Please note that all values here are machine-learned estimates of the indicated method's results, not actual calculations or measurements. Some random noise has been added.

If estimated HSE06 is used for the N_i–S_O complex in anatase titania (I4_1/amd, #141), the resulting binding energy of the complex (neutral pair from neutral constituents, energy cost of separating the pair) is about 0.21 eV.
The sequential binding energy (energy with which the preformed neutral cluster holds one further neutral interstitial) that estimated HSE06 assigns to an extra Zr atom between lattice sites added to a vacancy whose nearest neighbours include four Te in diamond cubic elemental silicon (Fd-3m) is about 0.4 eV.
The estimated r2SCAN prediction for the best-site segregation energy (interface minus semiconductor interior) of a single Ta interstitial at the junction of WNi4 (relaxed from COD 1523560) and Si(100) (remark: an idealized interface) is -2.5 eV.
Here the association energy for neutral defects (positive = bound) for a S–Ge defect pair (S_i–Ge_Si) in hafnon (hafnium silicate) is given by estimated HSE06 as 0.7 eV.
Here the pair binding energy (neutral pair from neutral constituents, > 0 is attractive) for O on C's site next to interstitial Co in 4H-SiC (P63mc) is given by estimated HSE06 as 2.3 eV.
Here the relaxed work of adhesion for Mo(110) on FeSi-type CoSi(110) with Mn impurities at 1.1e15 cm⁻² trapped beneath the film (remark: not checked against measurements) is given by estimated r2SCAN as about 4.5 J/m2.
Our estimated HSE06 estimate of the E_bind for neutral pair from neutral constituents (energy cost of separating the pair) for As on Ti's site next to Br on O's site in rutile TiO2 (P42/mnm) is 0.86 eV.
For a system consisting of the ZrGe (FeB type)/Si(111) heterointerface hosting the Ag_i defect (remark: an idealized interface), the estimated r2SCAN energy of segregation (dopant at the optimal interface site minus dopant in the semiconductor) is -1.3 eV.
Checked the estimated HSE06 binding energy for neutral defects (positive = bound) for a pair made of phosphorus incorporated on the gallium sublattice and strontium incorporated on the gallium sublattice (P_Ga–Sr_Ga) in InGaZnO4 (P2/m, ordered alloy phase) and got 3.7 eV.
Method: estimated HSE06; property: association energy (neutral pair from neutral constituents, isolated defects minus complex); structure: the complex formed by a vacancy on the indium sublattice and indium-site ruthenium in CuAu-type InGaAs₂ (chemically ordered alloy); value: 0.0 eV.
Method: estimated r2SCAN; property: segregation energy (energy change on moving the dopant from inside the semiconductor to its most stable interface site); structure: a substitutional As atom located at the Ge(100)/Mo boundary (remark: an idealized interface); value: -1.4 eV.
The estimated r2SCAN data give the impurity-modified work of separation for Ir(001) in contact with rhenium trioxide-type ReO3(110) across an interface containing H impurities at 9.3e14 cm⁻² (remark: not checked against measurements) as about 0.2 J/m2.
Checked the estimated HSE06 E_bind for neutral defects (> 0 is attractive) for the S(i)–Fe(i) complex in zinc-blende SiGe (ordered alloy structure) and got 1.3 eV.
